These calculated values have been blurred a little, so none is exact

Task: estimate the approximate HSE06 result for a Na_i interstitial beside zinc at a silicon site in diamond cubic Si.
Answer: binding energy (positive if they attract) (Zn_Si(-1) + Na_i(+1) → Zn_Si–Na_i(0)) 0.8 eV

Q: What does approximate HSE06 give for substitutional Lu on the Hf site directly beside the La_Hf substitutional defect in monoclinic HfO2 (remark: the host may rearrange around La_Hf–Lu_Hf(0))?
A: The binding energy (positive if they attract) (between neutral defects) is 0.62 eV.

Q: What does approximate HSE06 give for a nearest-neighbor pair of a missing O atom and Ca on the Y site in bixbyite Y2O3?
A: The pair binding energy at total charge 0 is 0.52 eV.

Task: estimate the approximate HSE06 result for one Zn atom in place of a host Ga atom next to a single Ga vacancy in wurtzite GaN (remark: Zn_Ga–v_Ga(0) can rearrange into a lower defect; the host may rearrange around Zn_Ga–v_Ga(0); Zn_Ga–v_Ga can rearrange into a lower defect).
Answer: neutral-state association energy 1.03 eV

Task: estimate the approximate HSE06 result for Ga on Ti's site next to interstitial H in rutile (TiO2) (remark: sensitive to the host's soft mode).
Answer: binding energy (positive if they attract) (Ga_Ti(-1) + H_i(+1) → Ga_Ti–H_i(0)) -0.38 eV

Task: estimate the approximate HSE06 result for the first-neighbour pair formed by a vacant Ga site and S substituting for P in zinc-blende GaP (remark: v_Ga can rearrange into a lower defect).
Answer: binding energy (positive if they attract) (between neutral defects) 2.96 eV

Q: What does approximate HSE06 give for one O atom in place of a host N atom adjacent to the Mg-on-Si substitution in beta-Si3N4 (remark: the host may rearrange around Mg_Si–O_N(-3); the host may rearrange around O_N(-1))?
A: The complex binding energy for total charge -3 is -0.54 eV.

Q: What does approximate HSE06 give for substitutional Hf on the Ge site in the first coordination shell of the H_i defect in quartz-type GeO2?
A: The binding energy in the neutral charge state is -0.07 eV.

Q: What does approximate HSE06 give for the Sb_Ge-Sn_Ge pair in diamond-cubic Ge in Fd-3m?
A: The equilibrium binding energy at mid-gap is 0.16 eV.

Q: What does approximate HSE06 give for N replacing an O atom beside Cl replacing an O atom in cuprite Cu2O (remark: Cl_O–N_O can rearrange into a lower defect)?
A: The binding energy (positive if they attract) (between neutral defects) is 2.45 eV.

Task: estimate the approximate HSE06 result for the V_W defect and the Re-on-W substitution on neighbouring sites in 2H-WS2 (remark: the donor level of Re_W is probably too deep).
Answer: pair binding energy at total charge 0 0.42 eV

Q: What does approximate HSE06 give for a vacancy of F next to interstitial H in cubic CaF2 (remark: the atom fills the vacancy)?
A: The neutral binding energy is 4.34 eV.

Task: estimate the approximate HSE06 result for a nearest-neighbor pair of sulfur in place of one oxygen atom and aluminum substituting for silicon in α-quartz SiO2.
Answer: fixed-charge binding energy (q = +1) 2.21 eV

Task: estimate the approximate HSE06 result for a hydrogen interstitial next to an extra, interstitial hydrogen atom in bulk hexagonal BN.
Answer: neutral-state association energy 3.94 eV

Q: What does approximate HSE06 give for Zr on the Ga sublattice in the first coordination shell of O at an interstitial site in β-Ga2O3?
A: The energy lowering upon pairing, Zr_Ga(+1) + O_i(0) → Zr_Ga–O_i(+1) is 0.73 eV.

Task: estimate the approximate HSE06 result for a complex of lanthanum at a zirconium site and lanthanum in place of one zirconium atom in ZrSiO4 in I41/amd.
Answer: binding energy associated with La_Zr(+1) + La_Zr(+1) → La_Zr–La_Zr(+2) 0.13 eV